TaTiZn6 (space group P4/mmm); ML-r²SCAN; product of bulk resistivity and mean free path (ρ0λ) along the optimal axis: 13.1 ×10⁻¹⁶ Ω m²
GaPdZr2 (space group Amm2); ML-r²SCAN; product of bulk resistivity and mean free path (ρ0λ) along the optimal axis: 10.2 ×10⁻¹⁶ Ω m²
CoP2Zr6 (space group P-62m); ML-r²SCAN; product of bulk resistivity and mean free path (ρ0λ) along the optimal axis: 8.3 ×10⁻¹⁶ Ω m²
AlCo8Ge2 (space group C2/m); ML-r²SCAN; product of bulk resistivity and mean free path (ρ0λ) along the optimal axis: 9.5 ×10⁻¹⁶ Ω m²
C3Sc2W4Zn3 (space group C2/c); ML-r²SCAN; product of bulk resistivity and mean free path (ρ0λ) along the optimal axis: 22.2 ×10⁻¹⁶ Ω m²
AgAl3Y2 (space group Cm); ML-r²SCAN; product of bulk resistivity and mean free path (ρ0λ) along the optimal axis: 18.1 ×10⁻¹⁶ Ω m²
Ca3Na8 (space group C2/m); ML-r²SCAN; product of bulk resistivity and mean free path (ρ0λ) along the optimal axis: 17.0 ×10⁻¹⁶ Ω m²
Mn2Ni9Sc (space group P4/mmm); ML-r²SCAN; product of bulk resistivity and mean free path (ρ0λ) along the optimal axis: 11.4 ×10⁻¹⁶ Ω m²
Sr2LaZn2In2 (space group P42/mcm); ML-r²SCAN; product of bulk resistivity and mean free path (ρ0λ) along the optimal axis: 20.5 ×10⁻¹⁶ Ω m²
Pt2Y7Zn (space group P4/mbm); ML-r²SCAN; product of bulk resistivity and mean free path (ρ0λ) along the optimal axis: 24.8 ×10⁻¹⁶ Ω m²
Zr5Sb4 (space group P63/mcm); ML-r²SCAN; product of bulk resistivity and mean free path (ρ0λ) along the optimal axis: 14.2 ×10⁻¹⁶ Ω m²
Al5Au7Ge7La7Y3 (space group P4/nbm); ML-r²SCAN; product of bulk resistivity and mean free path (ρ0λ) along the optimal axis: 28.9 ×10⁻¹⁶ Ω m²
Ti2TaGe6 (space group C222); ML-r²SCAN; product of bulk resistivity and mean free path (ρ0λ) along the optimal axis: 16.3 ×10⁻¹⁶ Ω m²
WPd14Cu (space group P4/mmm); ML-r²SCAN; product of bulk resistivity and mean free path (ρ0λ) along the optimal axis: 11.4 ×10⁻¹⁶ Ω m²
Y4MgCdIr4 (space group P21/c); ML-r²SCAN; product of bulk resistivity and mean free path (ρ0λ) along the optimal axis: 24.5 ×10⁻¹⁶ Ω m²
Al4Ca2NiPd3 (space group P-4m2); ML-r²SCAN; product of bulk resistivity and mean free path (ρ0λ) along the optimal axis: 10.3 ×10⁻¹⁶ Ω m²
C2Si2Zn (space group R3m); ML-r²SCAN; product of bulk resistivity and mean free path (ρ0λ) along the optimal axis: 39.0 ×10⁻¹⁶ Ω m²
Rh9Sn2Sr3 (space group Immm); ML-r²SCAN; product of bulk resistivity and mean free path (ρ0λ) along the optimal axis: 14.3 ×10⁻¹⁶ Ω m²
InPd9W2 (space group P-62m); ML-r²SCAN; product of bulk resistivity and mean free path (ρ0λ) along the optimal axis: 13.7 ×10⁻¹⁶ Ω m²
Cr2Hf3Zn4 (space group C2/m); ML-r²SCAN; product of bulk resistivity and mean free path (ρ0λ) along the optimal axis: 15.5 ×10⁻¹⁶ Ω m²
Cu5Ge6Rh3Si6Sr3 (space group P3); ML-r²SCAN; product of bulk resistivity and mean free path (ρ0λ) along the optimal axis: 21.1 ×10⁻¹⁶ Ω m²
Al4As4Ge3Sn9 (space group Pm); ML-r²SCAN; product of bulk resistivity and mean free path (ρ0λ) along the optimal axis: 101 ×10⁻¹⁶ Ω m²
CaInAu3 (space group Cmcm); ML-r²SCAN; product of bulk resistivity and mean free path (ρ0λ) along the optimal axis: 13.6 ×10⁻¹⁶ Ω m²
TaTi4V (space group P-3m1); ML-r²SCAN; product of bulk resistivity and mean free path (ρ0λ) along the optimal axis: 14.5 ×10⁻¹⁶ Ω m²